Estimates, from a fitted model

ML-estimated band gap [electron volts]
Fe(BrO3)3: 2.47
Gd2Cs2Sb2Se9: 1.46
In5SeS4: 1.79
Ni0.67Fe0.33O: 2.86
Ba2HgO5: 2.61
Li5HfAs3: 1.12
AsH0.5F4.5: 6.81
V2.5Zn0.5O4 (I4_1/amd): 0.76
La3NiYS7: 1.40
Bi2Se2.63Te0.37: 0.31
LiH2C3S: 2.69
Si0.95C0.05: 0.98
Na0.2K0.8Ag2PS4: 2.91
CsLi5Te3: 3.02
NaEuSe2: 1.42
K2CaO2: 4.39
As2Mo3O11: 2.23
Cr2BiSeBrCl6: 1.62
BaRe0.85Sb0.15F9: 3.31
Al1.95Cu0.06S2.94: 3.33
NiSe0.8S0.2: 0.07
RbY(TeS3)2: 1.88
Rb0.85Cs0.15CeTe2: 2.01
Ag0.84Al0.9S2.16: 2.81
Mg0.4Mn0.6GeN2: 2.72
Na4.75K0.25LaW4O16: 4.16
Bi4Zr9Si4O30: 4.03
GeSrS3: 3.04
Sn0.97Cu0.03S2 (P-3m1): 2.01
SbH4NBr6: 2.57
Zn3SbAsS3: 1.38
Sr0.1Ba0.9Al2Se4: 4.09